The following values are all machine-learning estimates of the named functional's results, rather than calculations or measurements. Some random noise has been added.

When Hf on Si's site next to Ni on Si's site in zinc-blende SiGe (F-43m, an ordered alloy) is treated with ML-estimated HSE06, the binding energy (positive if they attract) (between neutral defects) is about 0.7 eV.
At the ML-estimated HSE06 level, the binding energy (positive if they attract) (between neutral defects) for the Li-F pair (Li_Ge–Fᵢ) in zinc blende SiGe (F4̄3m, #216, ordered alloy) is about 2.5 eV.
System: a defect pair of interstitial Al and a vanadium atom occupying a Si lattice site in zinc blende Si0.5Ge0.5 (#216, ordered alloy); functional: ML-estimated HSE06; binding energy of the complex for neutral pair from neutral constituents (positive = bound): 2.0 eV.
For interstitial C held at a vacancy decorated with two S on adjacent substitutional sites in diamond cubic silicon, we find the ML-estimated HSE06 sequential binding energy (energy with which the preformed neutral cluster holds one further neutral interstitial) to be 2.3 eV.
ML-estimated HSE06 binding energy (positive = bound) for neutral defects for a pair made of an interstitial ruthenium atom and a silicon-site vacancy in zincblende SiGe (chemically ordered alloy): about 3.2 eV.
With exchange and correlation described by ML-estimated HSE06, the pair binding energy (neutral defects, energy released on pairing) for the complex formed by a substitutional H atom and a substitutional Co atom in diamond-cubic germanium is 1.2 eV.
Note that the ML-estimated HSE06 trapping energy (energy released when the neutral cluster binds one more neutral interstitial) for a single C interstitial attached to the ZnV complex in elemental silicon-I is 5.62 eV.
For reference, the ML-estimated HSE06 interstitial detachment energy (cost of moving the added interstitial far from the cluster, all species neutral) for germanium containing Ru at an interstitial site attached to the vacancy-centred Se4V cluster is about 1.2 eV.
The ML-estimated HSE06 data give the binding energy (positive if they attract) (between neutral defects) for the (Li_Si + Ruᵢ) complex in zinc-blende Si₀.₅Ge₀.₅ (ordered alloy) as 2.8 eV.
The ML-estimated HSE06 number for the complex binding energy (neutral pair from neutral constituents, energy released on pairing) of interstitial B next to interstitial vanadium in diamond-cubic germanium (Fd3̄m, #227) is about 1.8 eV.
For reference, the ML-estimated HSE06 association energy for neutral pair from neutral constituents (positive if bound) for a complex of substitutional magnesium on the germanium site and substitutional strontium on the silicon site (MgGe–SrSi) in zinc-blende SiGe (ordered alloy structure) is about 2.7 eV.
Using ML-estimated HSE06, we find that the neutral-interstitial binding energy for the defect in diamond cubic Si (No. 227) made by adding an extra Cu atom between lattice sites to a complex of one vacancy and three N on adjoining lattice sites is about 2.3 eV.
Property: stepwise interstitial binding energy; system: the defect in diamond cubic silicon (Fd3̄m) made by adding a single Nb interstitial to a single B3V defect (remark: all defects neutral); ML-estimated HSE06 value: about 4.3 eV.
